Approximate values: calculated results with some random noise added.

The predicted segregation energy (from the interior of Ge) for Tl replacing Ge or Si at the interface between Ge and the Si(001) substrate (1.69×10¹⁴/cm²), using approximate r2SCAN, is about 0.04 eV.
Turning to Se in place of Ge or Si at the interface of Si0.5Ge0.5 on Si(111) (0.65×10¹⁴ per cm²) (remark: the alloy is an ordered stand-in), the approximate r2SCAN segregation energy (from the interior of Si0.5Ge0.5) amounts to -0.07 eV.
For the Sn-on-Al or Sn-on-In substitutional defect at the interface of In0.5Al0.5As on (001) InP (1.43×10¹⁴/cm²), we find the approximate HSE06 segregation energy (from the interior of In0.5Al0.5As) to be -0.1 eV.
Density functional theory with approximate HSE06 puts the segregation energy (from the interior of GaAs) for the Mn-on-Ga or Mn-on-In substitutional defect at the interface of In0.25Ga0.75As on (001) GaAs (1.56×10¹⁴/cm²) at -0.13 eV.
The approximate r2SCAN value of the segregation energy (from the interior of Si0.5Ge0.5) for Li in an interfacial interstitial site of the Si0.5Ge0.5/Ge(001) heterostructure (0.78×10¹⁴/cm²) (remark: the alloy is an ordered stand-in) is about 0.04 eV.
The short answer is that the approximate HSE06 segregation energy (from the interior of Si0.75Ge0.25) for S replacing Ge or Si at the interface between Si0.75Ge0.25 and the Si(001) substrate (1.69×10¹⁴/cm²) (remark: the alloy is an ordered stand-in) is about 0.03 eV.
With the approximate HSE06 functional, the segregation energy (from the interior of GaN) for P in place of N at the interface of In0.25Ga0.75N on GaN(0001) (2.85×10¹⁴ per cm²) works out to -0.44 eV.
The segregation energy (from the interior of Si0.5Ge0.5) obtained with approximate HSE06 for Cu as an interstitial at the interface of Si0.5Ge0.5 on Si(001) (1.69×10¹⁴ per cm²) (remark: another sort of site lies lower; the alloy is an ordered stand-in) is about -0.3 eV.
